## BaTiO3/PbHfO3 on KNbO3(001)
an ML model of a dielectric-dependent hybrid+SOC results
remark: this method failed a lab check
electron barrier from the first layer into the second: 0.35 eV

## monoclinic In1 Sb1 Si2 [Cc, monoclinic], neutral Si vacancy (V$_{\mathrm{Si}}$), Si-rich
ML-r2SCAN+rVV10 results
defect formation energy: 1.47 eV

## ScAu/InGaP$_{2}$(110) interface
ML-r2SCAN results
interface energy: -0.27 J/m²

## tungsten(111)/single-layer WSi$_{2}$N$_{4}$ contact
ML-r2SCAN+rVV10 with HSE06 band edges results
remark: this method failed a lab check
electron barrier: 0.41 eV

## (111)-oriented cubic Cu1 Sr1 surface [Pm$\bar{3}$m, cubic]
an ML model of the study of adsorption in HSE06+D4 (starting from r2SCAN's structures) results
adsorption energy of N by HSE06+D4: -0.46 eV

## tetragonal Ag1 Al3 As2 Se2 [P$\bar{4}$m2, tetragonal], H in an interstitial position (H$_{\mathrm{i}}$), in the growth that favours it most
ML-r2SCAN with HSE06 band edges results
remark: further charges may be stable
formation energy with Fermi level in mid gap: 1.74 eV

## (001)-oriented orthorhombic Ga1 In8 Pd23 surface [Amm2, orthorhombic]
ML-RPBE results
adsorption energy of N by RPBE: 1.29 eV

## TlGaSn2Ir4Se12 [C2/c]
ML-r2SCAN+rVV10 results
energy of formation: -0.46 eV per atom